We used a machine-learned model to estimate what the named method would give for every value below; these are not calculations or measurements. Some random noise has been added.

With the surrogate HSE06 functional, the neutral-pair binding energy (positive when the pair is more stable than its separate neutral parts) for the nearest-neighbour configuration of one N atom in place of a host P atom and the Zr_Ga substitutional defect in zinc-blende GaP works out to 1.7 eV.
Density functional theory with surrogate HSE06 puts the pair stabilization energy (energy saved by combining two neutral defects into a neutral complex) for a defect pair in anatase TiO2 with a single Te atom replacing O next to Re substituting for Ti at 1.1 eV.
For As at a site normally held by Sb and an extra S atom between lattice sites side by side in GaSb (F-43m), the pair binding strength (energy by which the neutral pair lies below its separate neutral constituents) at the surrogate HSE06 level of theory is about 0.4 eV.
Surrogate HSE06 | the Ru-on-Ge substitution paired with the Ge vacancy at nearest-neighbour distance in rutile GeO2 | pair binding energy (neutral charge states, negative if unbound) | about 2.99 eV
Entry for a complex of the V_N defect and one Re atom in place of a host B atom at nearest-neighbour separation in bulk hexagonal BN: surrogate HSE06 neutral-pair binding energy = 4.0 eV.
Evaluating the pair binding energy (neutral charge states, negative if unbound) for Cr at an interstitial site and the Na_i defect side by side in zinc-blende BAs with surrogate HSE06 gives 0.8 eV.
What does surrogate HSE06 give for the binding energy of the nearest-neighbour pair of substitutional Re on the Al site and a single Ni interstitial in θ-Al2O3 (remark: all defects neutral)? 1.7 eV.
Turning to a pair of adjacent defects in zinc-blende GaP comprising a single Li atom replacing Ga and a vacancy on the P sublattice, the surrogate HSE06 defect-pair binding energy (all species neutral, positive for attraction) amounts to 3.26 eV.
For the Ge-on-Ga substitution immediately neighbouring one Ni atom in an interstitial position in β-Ga2O3, we find the surrogate HSE06 complex binding energy (sum of the two neutral formation energies minus that of the neutral pair) to be -0.2 eV.
In the case of the nearest-neighbour configuration of one Na atom in an interstitial position and a single Sc interstitial in zinc-blende GaSb, the binding energy (drop in energy from two distant neutral defects to one neutral pair) from surrogate HSE06 is 0.81 eV.
